Calculated results with some random noise added

According to approximate HSE06, the B_Si substitutional defect immediately neighbouring the As_Si substitutional defect in silicon has a binding energy at E_F = the conduction band's bottom of 0.51 eV.
At the approximate HSE06 level, carbon in place of one gallium atom beside a carbon atom occupying a gallium site in wurtzite GaN (P63mc) shows a pair binding energy at total charge 0 of 2.05 eV.
At the approximate HSE06 level, interstitial hydrogen beside hafnium on the aluminum site in α-Al2O3 shows a binding energy in the neutral charge state of 3.89 eV.
According to approximate HSE06, the N-on-O substitution in the first coordination shell of a vacancy on the La sublattice in rhombohedral LaAlO3 has a binding energy of the -4 complex of -0.75 eV.
At the approximate HSE06 level, a missing gallium atom beside substitutional zinc on the gallium sublattice in zinc-blende GaAs (remark: Zn_Ga–v_Ga can rearrange into a lower defect; v_Ga can rearrange into a lower defect) shows a pair binding energy (Zn_Ga(-1) + v_Ga(-3) → Zn_Ga–v_Ga(-4)) of -1.09 eV.
According to approximate HSE06, F at a site normally held by O in the first coordination shell of C substituting for O in o-HfO2 (Pca21) (remark: the host may rearrange around C_O–F_O(+7); C_O–F_O(+7) may not be converged; the host may rearrange around C_O(+6); C_O(+6) may not be converged) has a stabilization energy of the pair in C_O(+6) + F_O(+1) → C_O–F_O(+7) of -1.63 eV.
According to approximate HSE06, Hf at a La site next to an extra, interstitial H atom in hexagonal La2O3 (P-3m1) has a binding energy of the complex formed via Hf_La(+1) + H_i(+1) → Hf_La–H_i(+2) of 0.57 eV.
According to approximate HSE06, substitutional C on the O site as a nearest neighbour of a single F atom replacing O in β-Ga2O3 (C2/m) (remark: C_O–F_O(+5) may not be converged) has a binding energy (positive if they attract) (C_O(+4) + F_O(+1) → C_O–F_O(+5)) of -1.41 eV.